crystal; symmetry; system; theory; remark; result
RbAmS2; R-3m; -; ML-r2SCAN+rVV10; -; plasma frequency 1.26 eV
K2Au2TiTe4; P42/mcm; interstitial Li; an ML model of the study of a defect (r2SCAN+rVV10, against HSE06's band edges); further charges may be stable; E_form (mid-gap Fermi level, growth conditions favoring the defect) 0.90 eV
PtHf4N3; P63/mmc; -; ML-r²SCAN; -; predicted energy band gap 0.00 eV
Co6IrAu; Fm-3m; -; ML-r²SCAN; -; rigidity modulus 86 GPa
FePb2Bi; I-4; -; ML-r²SCAN; -; bulk modulus 37.6 GPa
P63/mcm Sc5Ge3(10-10) on R-3m BaNiF6(10-10); -; -; ML-r2SCAN+rVV10; this method failed a lab check; ideal work of separation 5.47 J/m2
Lu2SnO5; P-1; -; ML-HSEsol; -; heat of formation -2.98 eV/atom
Tl3Mg2PaTe6 (211) surface; C2/m; from the bulk band edges; ML-HSE06; -; ionisation energy 4.98 eV
junction between GaAs1−xPx (x = 0.6875) and InxGa1−xP (x = 0.3125), pseudomorphic on GaAs(001); -; -; ML-HSE06 with spin–orbit coupling; this method failed a lab check; electron barrier from GaAs0.3125P0.6875 into In0.3125Ga0.6875P 0.08 eV
In2O3-WO3-B2O3 glass (molar ratio 37.9:48.5:13.6); -; -; ML-r2SCAN with HSE06's shift; "a learned potential made the glass; this method failed a lab check"; predicted Eg (Tauc) 3.99 eV
amorphous Ge19Si17Te64; -; -; ML-HSE06; a learned potential made the glass; predicted Eg excluding tail states 1.44 eV
HfZr6Ti; Amm2; (113) surface; ML-r²SCAN; -; work function 3.72 eV
Tl(0001) on HfO2(101) (tetragonal zirconia structure); -; -; ML-r2SCAN+rVV10 with HSE06 band edges; -; Schottky barrier to the conduction band 1.71 eV
Zr(10-11) (P63/mmc) deposited on GaAs(100) (F-43m), lattice match 2; -; -; ML-r2SCAN+rVV10; this method failed a lab check; ideal work of separation 3.26 J/m2
Zr2Cu2In; P42/mnm; -; ML-r²SCAN; without LO-TO splitting; top zone-centre optical mode 237 1/cm
Te61Ge25Sb14 glass; -; -; ML-r2SCAN+D3; a learned potential made the glass; energy of formation per atom 0.03 eV/atom
Al2O3-Ta2O5 glass (molar ratio 68:32); -; -; ML-r2SCAN+rVV10; a learned potential made the glass; ΔE_form -3.14 eV/atom
Y3S2 (001) surface; Immm; -; ML-r²SCAN; -; work function 3.00 eV
P4/mmm MnPd(110) on Fm-3m MgO(100); -; -; ML-r2SCAN+rVV10; this method failed a lab check; ideal work of separation 0.96 J/m2
Ag2TcBr4Cl2; C2/m; -; ML-r2SCAN+rVV10; -; effective mass of a hole (m*h) 1.87 m₀
InOsO4; Pnc2; -; ML-r²SCAN; -; heat of formation -1.38 eV/atom
Nb2O5-ZrO2 glass (molar ratio 38.9:61.1); -; -; ML-r2SCAN with HSE06's shift; "a learned potential made the glass; this method failed a lab check"; predicted Eg (Tauc) 4.28 eV
monolayer Bi2Se3 on VN(100); -; -; ML-r2SCAN+rVV10; -; unrelaxed work of adhesion 0.56 J/m2
Sr3Ca7Ag4 (11-2) surface; C2/m; -; ML-RPBE; -; H adsorption energy (RPBE) -0.56 eV
film of VN(100) (Fm-3m) on SrV2O6(100) (Pnma); -; -; ML-r2SCAN+rVV10 with HSE06 band edges; this method failed a lab check; Schottky barrier to the conduction band 0.50 eV
Fr2NiP2 (130) surface; Cmcm; -; ML-r²SCAN; -; E_surf 0.23 J/m2
Cu2ZnGeTe2S2; Fmm2; -; ML-r2SCAN+rVV10; -; bulk modulus 68 GPa
Na3GdSc2S6; C2/m; -; ML-r²SCAN; -; predicted energy band gap 2.33 eV
Hf6V6Zn3Si14; P4mm; -; ML-r²SCAN; -; plasma frequency 2.42 eV
Zr2Al3; Fdd2; Al and Zr on each other's sites, charge: 0; ML-r²SCAN; -; ΔE for site exchange of a nearby atom pair 2.74 eV
LaPtGe2; Pnma; -; ML-HSE06; -; predicted energy band gap 0.00 eV
Pt4ZnP3; P4/mmm; -; ML-r²SCAN; -; heat of formation -0.39 eV/atom